Rough figures, taken from calculations and perturbed at random

approximate HSE06 run on HfO2 in Pca21, complex of Ti substituting for Hf and a H atom at an interstitial site finished: position of the -2/-3 level above the VBM = 5.04 eV
approximate r2SCAN run on SiC in F-43m, interstitial Ga in charge state +3, 3C finished: rate-limiting migration barrier (in all three dimensions) = 2.55 eV
approximate HSE06 run on θ-Al2O3, Ga at an Al site beside Ga replacing an Al atom (remark: some electrons of Ga_Al–Ga_Al(-2) may be the host's own; the host may rearrange around Ga_Al–Ga_Al(-2)) finished: defect-pair binding energy for Ga_Al(0) + Ga_Al(0) + 2 e⁻ → Ga_Al–Ga_Al(-2) = -0.46 eV
approximate HSE06 run on silicon, complex of In substituting for Si and one Bi atom in place of a host Si atom at nearest-neighbour separation finished: binding energy (attraction positive) for Bi_Si(+1) + In_Si(-1) → Bi_Si–In_Si(0) = 0.73 eV
approximate r2SCAN run on ZrO2 in P21/c, Ar(i)^0, monoclinic finished: migration barrier (within the (1 0 0) plane) = 2.14 eV
approximate HSE06 run on CaF2 in Fm-3m, mobile interstitial Mg with charge +2, fluorite-type finished: migration barrier (in all three dimensions) = 2.3 eV
approximate HSE06 run on wurtzite GaN, F on N's site next to Mg on Ga's site finished: binding energy associated with F_N(+2) + Mg_Ga(-1) → F_N–Mg_Ga(+1) = 1.5 eV
approximate HSE06 run on alpha-quartz SiO2 in P3221, B at a site normally held by Si directly beside one N atom in place of a host O atom finished: energy lowering upon pairing, B_Si(-1) + N_O(0) → B_Si–N_O(-1) = 0.03 eV
approximate HSE06 run on HfZrO4 in Pc, Al_Hf-La_Hf pair, an ordered alloy (remark: the host may rearrange around Al_Hf–La_Hf(0)) finished: binding energy in the neutral charge state = 1.79 eV
approximate HSE06 run on zinc-blende AlAs in F-43m, single As vacancy immediately neighbouring the H_i defect finished: binding energy of the complex formed via v_As(-1) + H_i(-1) → v_As–H_i(-2) = 1.02 eV
approximate HSE06 run on wurtzite AlN in P63mc, S on N's site next to Zr on Al's site finished: +1/0 level, VBM-referenced = 4.03 eV
approximate r2SCAN run on Ge in Fd-3m, mobile interstitial Mo [+1], diamond-cubic, unpaired electrons: 1 (remark: The search reached its limit of time before it had tried every likely hop, so a lower path is likelier than usual; The program warned of excitonic_instability at the lowest form or on the highest hop, so an electronic state may not be the lowest; If the spin changes on the way, to 3 unpaired electrons, the barrier in r2SCAN could be as low as 0.68 eV; If the spin changes on the way, to 5 unpaired electrons, the barrier in r2SCAN in the smaller cell could be as low as 0.83 eV) finished: migration barrier (in all three dimensions) = 0.97 eV
approximate r2SCAN run on cubic BN, -1 state of Au in interstitial configuration finished: hopping barrier for long-range diffusion (in all three dimensions) = 5.14 eV
approximate HSE06 run on bixbyite In2O3, nearest-neighbor pair of substitutional tin on the indium sublattice and substitutional carbon on the oxygen sublattice finished: binding energy (positive if they attract) (between neutral defects) = 0.9 eV